Estimates, from a fitted model

Columns: ML-estimated φ [electron volts]; ML-estimated highest phonon frequency [cm⁻¹]
MnSbSe = 4.4, 211
DyCs$_8$Sb$_4$AsO$_{14}$ = 3.8, 785
BaPt6 = 4.3, 206
Li$_2$TeI$_6$ (space group Fm$\bar{3}$m) = 5.1, 242
La$_{0.72}$Sr$_{0.28}$B$_6$ = 2.5, 1177
ZnCO$_2$ = 5.2, 1543
ZrTi$_2$N$_4$ = 4.3, 749
Cu$_{0.8}$Ag$_{0.2}$ = 4.5, 237